# Predictions of a model fitted to DFT for materials that may not exist (not first-principles results)

Task: estimate the ML-DFT-r2SCAN result for Cu₃In₂Ti₂Te₂S₆ (space group Cmcm, #63).
Answer: free-carrier plasma frequency 1.41 eV

Q: What does ML-DFT-r2SCAN give for AgNi₂Sc₃ (space group P4/mmm, #123)?
A: The free-carrier plasma frequency is 5.55 eV.

Q: What does ML-DFT-r2SCAN give for Ga₄Cu₂Sr₃ (space group C2/m, #12)?
A: The free-carrier plasma frequency is 3.49 eV.

Task: estimate the ML-DFT-r2SCAN result for Al₃AgLa₁₂ (space group P4/mmm, #123).
Answer: free-carrier plasma frequency 3.04 eV

Task: estimate the ML-DFT-r2SCAN result for Ir₅Cu₅V₃Al₁₄ (space group I4/mcm, #140).
Answer: free-carrier plasma frequency 2.17 eV

Q: What does ML-DFT-r2SCAN give for NiY₃Si₃ (space group C2/m, #12)?
A: The free-carrier plasma frequency is 2.26 eV.

Task: estimate the ML-r2SCAN, from the Fermi surface result for InW3N4 (space group Pm-3m).
Answer: average plasma frequency ω_p 6.45 eV

Q: What does ML-DFT-r2SCAN give for ordered Ba₂.₂₅Sr₀.₇₅V₂Zn₄ (space group C2/m, #12)?
A: The free-carrier plasma frequency is 1.42 eV.

Task: estimate the ML-DFT-r2SCAN result for Ag3Ga4 (space group I4/mmm).
Answer: free-carrier plasma frequency 7.54 eV

Q: What does ML-DFT-r2SCAN give for IrNi₁₂ZnMn₂ (space group Cm, #8)?
A: The free-carrier plasma frequency is 3.81 eV.

Task: estimate the ML-DFT-r2SCAN result for PdSiP (space group C2/m, #12).
Answer: free-carrier plasma frequency 1.71 eV

Task: estimate the ML-DFT-r2SCAN result for AuMo6Ge6 (space group P6/mmm).
Answer: free-carrier plasma frequency 2.95 eV

Task: estimate the ML-DFT-r2SCAN result for Au₅Rh₂La₅ (space group C2/m, #12).
Answer: free-carrier plasma frequency 2.73 eV

Task: estimate the ML-DFT-r2SCAN result for NiGa₅YBa (space group P4mm, #99).
Answer: free-carrier plasma frequency 4.23 eV

Q: What does ML-r2SCAN+rVV10 give for Bi₂Pd₂Ba (space group I4/mmm, #139)?
A: The free-carrier plasma frequency is 4.43 eV.

Q: What does ML-DFT-r2SCAN give for NiIr2Mg (space group P4mm)?
A: The free-carrier plasma frequency is 4.53 eV.